Rough figures, taken from calculations and perturbed at random.

The approximate PBE0 number for the complex binding energy for Ga_Hf′′′ + La_Zr′ → (Ga_Hf-La_Zr)′′′′ (positive means attraction) of the Ga-La pair (Ga_Hf–La_Zr) in ordered Hf0.5Zr0.5O2 (Pc, #7, ordered mixed crystal) (remark: some electrons of Ga_Hf–La_Zr(-4) may be the host's own; the host may rearrange around Ga_Hf–La_Zr(-4); some electrons of Ga_Hf(-3) may be the host's own; the host may rearrange around Ga_Hf(-3)) is -0.21 eV.
The predicted complex binding energy for B_Si^× + V_O^•• → (B_Si-V_O)^•• (positive means attraction) for the B-vacancy pair (B_Si–V_O) in HfSiO4 (I4_1/amd, #141), using approximate r2SCAN meta-GGA, is 1.9 eV.
For a system consisting of the Be-Ga pair (Be_Si–Ga_Si) in 4H-SiC (P6_3mc, #186), the approximate r2SCAN meta-GGA complex binding energy for Be_Si^× + Ga_Si′ → (Be_Si-Ga_Si)′ (positive means attraction) is 0.17 eV.
With approximate HSE06 hybrid DFT, the complex binding energy for W_Hf′ + Y_Hf′ → (W_Hf-Y_Hf)′′ (positive means attraction) for the W-Y pair (W_Hf–Y_Hf) in ordered Hf0.5Zr0.5O2 (Pc, #7, ordered mixed crystal) is about -0.31 eV.
Property: complex binding energy for Fermi energy at mid-gap (positive means attraction); system: the divacancy (V_Ge–V_Ge) in Ge; approximate HSE06 hybrid DFT value: about 1.05 eV.
If approximate HSE06 hybrid DFT is used for the C-Ga pair (C_N–Ga_Al) in AlN (remark: C_N–Ga_Al(+5) may not be converged; C_N(+5) may not be converged), the resulting complex binding energy for Fermi energy at the valence band edge (positive means attraction) is about 1.2 eV.
[approximate HSE06 hybrid DFT] The complex binding energy for Fermi energy at the conduction band edge (positive means attraction) for the C-O pair (C_Si–O_i) in Si is 0.57 eV.
What does approximate PBE0 give for the complex binding energy for Cl_O^• + N_O^× → (Cl_O-N_O)^• (positive means attraction) of the Cl-N pair (Cl_O–N_O) in α-Al2O3 (R-3c, #167)? about 0.17 eV.
The approximate HSE06 hybrid DFT complex binding energy for C_Si^× + Fe_i^× → (C_Si-Fe_i)^× (positive means attraction) for C on Si's site next to interstitial Fe in diamond cubic Si (Fd-3m) is 0.1 eV.
In the approximate PBE0 description of the Ca-Ge pair (Ca_Al–Ge_Al) in AlN, the complex binding energy for Ca_Al′ + Ge_Al′ → (Ca_Al-Ge_Al)′′ (positive means attraction) is -0.37 eV.
In the case of the Al-O pair (Al_Ga–O_i) in ZnGaInO4 (P2/m, #10, ordered mixed crystal), the complex binding energy for Al_Ga^× + O_i′′ → (Al_Ga-O_i)′′ (positive means attraction) from approximate HSE06 hybrid DFT is 0.10 eV.
